Estimates for ideal, clean interfaces

Compound, Functional, Remark, Interface separation energy [J m⁻²]
Pnnm CrB4(100) on Fm-3m CaF2(111), ML-r2SCAN+rVV10, this method failed a lab check: work of separation, 1.07
Pmmn RuB2(100) on P42/mnm ZnF2(100), ML-r2SCAN+rVV10, this method failed a lab check: work of separation, 1.29
orthorhombic Hf₃AlN(021) on top of cubic SrTl(110), ML-r2SCAN+rVV10, -, 1.98
orthorhombic Sb₂Se₃(100) on top of cubic SrF₂(110), ML-r2SCAN+rVV10, -, 0.25